A fitted model's guesses for materials that may not exist (not first-principles results):

a-SiO<sub>2</sub>-Al<sub>2</sub>O<sub>3</sub>-BaO (molar ratio 60.2:13.6:26.1)
functional: ML-r²SCAN+rVV10
remark: a learned potential made the glass
energy of formation from the elements: -3.16 eV per atom

a-HfO<sub>2</sub>-WO<sub>3</sub>-GeO<sub>2</sub>-SiO<sub>2</sub> (molar ratio 43:28:15:14)
functional: ML-r²SCAN+rVV10
remark: a learned potential made the glass
energy of formation from the elements: -2.81 eV per atom

amorphous C44H56 at 1.654 g/cm³
functional: ML-r²SCAN+rVV10
remark: a learned potential made the glass
energy of formation from the elements: 0.00 eV per atom

a-Al<sub>2</sub>O<sub>3</sub>-GeO<sub>2</sub>-SiO<sub>2</sub> (molar ratio 40.8:46.5:12.7)
functional: ML-r²SCAN+rVV10
remark: a learned potential made the glass
energy of formation from the elements: -2.63 eV per atom

amorphous Bi29Sb7As11Se53
functional: ML-r²SCAN+rVV10
remark: a learned potential made the glass
energy of formation from the elements: -0.21 eV per atom

amorphous Zr82Si8B10
functional: ML-DFT-r2SCAN
remark: a learned potential made the glass
energy of formation from the elements: -0.14 eV per atom

a-ZnO-Ga<sub>2</sub>O<sub>3</sub>-Li<sub>2</sub>O-Al<sub>2</sub>O<sub>3</sub> (molar ratio 49.6:23.3:22.6:4.5)
functional: ML-r²SCAN+rVV10
remark: a learned potential made the glass
energy of formation from the elements: -1.99 eV per atom

a-Ta<sub>2</sub>O<sub>5</sub>-TeO<sub>2</sub> (33.3 mol% TeO<sub>2</sub>, balance Ta<sub>2</sub>O<sub>5</sub>)
functional: ML-r²SCAN+rVV10
remark: a learned potential made the glass
energy of formation from the elements: -2.68 eV per atom